Estimates for ideal, clean interfaces

1. P63/m Ba4Ta2O9(0001)/Pn-3m Cu2O(111) junction: surrogate r²SCAN+rVV10 work of separation (WoS) 0.71 J m⁻²